ML estimates for materials that may not exist (not simulated directly)

With ML-HSE06 on a learned potential's paths, we obtain for O vacancy hopping in Sn3HfO8 (P-1, no. 2) (ion charge: -2, path: the easiest) a migration barrier E_m of 1.14 eV.

With ML-r2SCAN on a learned potential's paths, we obtain for S vacancy hopping in NpLiNa2S4 (P2/m, no. 10) (ion charge: -2, path: the easiest) a migration barrier E_m of 0.77 eV.

Calculations on Ni_i diffusion in Ni14MoSi (P4/mmm, no. 123) (path: the easiest) with ML-r2SCAN on a learned potential's paths yield a migration barrier E_m of 0.31 eV.

Calculations on O vacancy hopping in Al2CuO4 (Imma, no. 74) (ion charge: -2, path: the easiest) with ML-r2SCAN+U on a learned potential's paths yield a migration barrier E_m of 0.73 eV.

With ML-r2SCAN on a learned potential's paths, we obtain for Y vacancy hopping in CoMg3Y3 (Fd-3m, no. 227) (path: the easiest) a migration barrier E_m of 0.70 eV.

With ML-r2SCAN on a learned potential's paths, we obtain for Cu_i diffusion in CuYCaTe2S (Cmcm, no. 63) (ion charge: 1, path: the easiest) a migration barrier E_m of 0.26 eV.

With ML-HSE06 on a learned potential's paths, we obtain for O vacancy hopping in TiSn3O8 (P-1, no. 2) (ion charge: -2, path: the easiest) a migration barrier E_m of 1.15 eV.

With ML-r2SCAN on a learned potential's paths, we obtain for Ni migration by the interstitial mechanism in NiS (P42/m) (charge: 2, path: the easiest) a migration barrier E_m of 0.52 eV.